Neural-network predictions for possibly hypothetical materials.

[ML-r2SCAN and HSE06] ZrCuF₆ in P1̄, #2: low-frequency dielectric constant = 7.0
[ML-HSE06] ClAgCuF6 in P21/c: estimated band gap Eg = 1.79 eV
[ML-r2SCAN+rVV10 with HSE06 band edges] Ru(0001) deposited on fluorite-type BaF₂(110): Schottky barrier height for electrons = 3.65 eV
[ML-r2SCAN] SmPd₄Ag₅ in P4/mmm, #123 (remark: 4f levels left out): estimated band gap Eg = 0.00 eV
[ML-r2SCAN] Ta7Mo8C10 in I4mm: shear modulus μ = 180 GPa
[ML-r2SCAN] Sr₂CaAg₃Bi₃F₁₈ in Pmmn, #59: conduction-band effective mass = 1.25 m_e
[ML-r2SCAN] zircon-type TbAsO₄: conduction-band effective mass = 0.48 m_e
[ML-r2SCAN+rVV10] SnTe₂S₆ in C2/m, #12: conduction-band effective mass = 0.39 m_e
[ML-HSE06] Rb₂TlPaCl₈ in P1̄, #2: estimated band gap Eg = 3.44 eV
[ML-r2SCAN] Sr(OCN)2 in C2/c: shear modulus μ = 27.4 GPa
[ML-HSE06] C4H16Cl4N2O2Sn in P21/c, (010) surface, from the bulk band edges: E_vac − E_VBM = 7.51 eV
[ML-r2SCAN+rVV10] C13H18N4O3S in P-1: estimated band gap Eg = 3.05 eV
[ML-HSE06 with spin–orbit coupling] junction between InAsSb (Sb content 50%) and InGaP (In content 81.25%) grown on InP(001) (remark: this method failed a lab check): Ec(In₀.₈₁₂₅Ga₀.₁₈₇₅P) - Ec(InAs₀.₅Sb₀.₅) = 0.21 eV
[ML-r2SCAN] Co₂VO₆ in P3̄1m, #162: ΔEf = -1.60 eV per atom
[ML-r2SCAN] Mg₆SbBi₁₁ in Cm, #8: estimated band gap Eg = 0.00 eV
[ML-r2SCAN+rVV10 with HSE06 band edges] CuPd(110) on Mg-ended KMgF3(001) (cubic perovskite structure): Schottky barrier height for electrons = 4.93 eV
[ML-r2SCAN] Y3CuSe2 in Immm: shear modulus μ = 40.2 GPa
[ML-HSE06] SrCaBr₂O₂ in P1̄, #2: estimated band gap Eg = 4.10 eV
[ML-r2SCAN+rVV10] bilayer Zr₂S₃O₁₀ (remark: this method failed a lab check): separation energy per unit area = 0.351 J m-2
[ML-r2SCAN] DyZrGa₅(112) in P4/mmm, #123: WF = 4.13 eV
[ML-r2SCAN] Ti4NbGa3 in Fmmm, (111) surface: γ_surf = 2.03 J m-2
[ML-r2SCAN] La2SiO5 in C2/c: low-frequency dielectric constant = 14.1
[ML-r2SCAN+rVV10 with HSE06 band edges] Sb(0001) deposited on Mg-ended cubic perovskite-type KMgF₃(001): Schottky barrier height for electrons = 5.26 eV
[ML-r2SCAN+rVV10] tetragonal HgCdTe₂(100) [zincblende (110)] on top of orthorhombic InGaN₂(100) [wurtzite (11-20)] (remark: this method failed a lab check): work of separation per unit area = 0.84 J m-2